ML estimates for known or invented materials.

We ran ML-HSE on SrPbH6F12 (space group #148) and found that its estimated bandgap energy is 6.0 eV. When Ta2SrBa3O9 (space group #194) is calculated with ML-HSE, the estimated bandgap energy is 5.5 eV. We ran ML-HSEsol on Li3SbSe4 (space group #217) and found that its estimated bandgap energy is 1.7 eV. We ran ML-HSE on PbAc4Ba4O11 (space group #12) and found that its estimated bandgap energy is 3.7 eV. We ran ML-HSE on Cs3NaZn2H8 (space group P-3m1) and found that its estimated bandgap energy is 4.8 eV. We ran ML-HSE on LiBa2Ga(CN2)4 (space group P212121) and found that its estimated bandgap energy is 5.2 eV. When CuScCr4S8 (space group R3) is calculated with ML-HSE, the estimated bandgap energy is 1.5 eV. We ran ML-HSE06 with spin-orbit coupling on Bi3TlTe2I6 (space group #5) and found that its estimated bandgap energy is 1.3 eV. We ran ML-HSE on Cd4KSb3O12 (space group #9) and found that its estimated bandgap energy is 2.6 eV. When Ir2BeO6 (space group #12) is calculated with ML-HSE, the estimated bandgap energy is 0.2 eV. We ran ML-DD-r2SCANH with spin-orbit coupling on LiAlTa2WO10 (space group P-421m) and found that its estimated bandgap energy is 4.7 eV. When LiB2O2H11 (space group #14) is calculated with ML-HSE, the estimated bandgap energy is 7.8 eV. We ran ML-HSE on MoMg3N3 (space group #194) and found that its estimated bandgap energy is 0.3 eV. When Tl2HfF6 (space group P-3m1) is calculated with ML-PBE0, the estimated bandgap energy is 6.8 eV. When YScSe2 (space group #160) is calculated with ML-HSE, the estimated bandgap energy is 0.0 eV. When TiTeSeO (space group #12) is calculated with ML-HSE, the estimated bandgap energy is 0.0 eV. We ran ML-HSE on ZrCd3S5 (space group #20) and found that its estimated bandgap energy is 2.0 eV. We ran ML-HSE on Sr3RaS4O16 (space group #12) and found that its estimated bandgap energy is 7.7 eV. We ran ML-HSE on La4B4Br5 (space group #12) and found that its estimated bandgap energy is 0.0 eV. We ran ML-HSE on CuLi3S8 (space group #14) and found that its estimated bandgap energy is 1.1 eV. When apatite-type NaSr3YP3O12F (space group #147) is calculated with ML-HSE, the estimated bandgap energy is 7.2 eV. We ran ML-HSE on InBr3 (indium(III) bromide) (space group #194) and found that its estimated bandgap energy is 3.0 eV. When Li3InTe3 (space group Cmc21) is calculated with ML-HSE, the estimated bandgap energy is 2.4 eV. When Os2MgSiS4 (space group #1) is calculated with ML-HSE, the estimated bandgap energy is 1.2 eV. We ran ML-HSE on GdGa3(BO3)4 (space group C2/c) and found that its estimated bandgap energy is 6.6 eV. We ran ML-HSE on TlHF2 (space group #11) and found that its estimated bandgap energy is 4.6 eV. When NaLaWO8S (space group #82) is calculated with ML-HSE, the estimated bandgap energy is 6.0 eV. When AgZn2As3Se9 (space group #55) is calculated with ML-HSE06+D3, the estimated bandgap energy is 1.6 eV. When A-site-ordered Mn2NdBaO6 is calculated with ML-HSE (remark: 4f levels left out), the estimated bandgap energy is 0.0 eV. We ran ML-HSE on K2Ba4GaFeO8 (space group P1) and found that its estimated bandgap energy is 4.0 eV. We ran ML-HSE on Nb10Ta2AlGd10CoO48 (space group #1) and found that its estimated bandgap energy is 3.5 eV. When Al4Tl2O9 (space group #193) is calculated with ML-HSE, the estimated bandgap energy is 2.9 eV.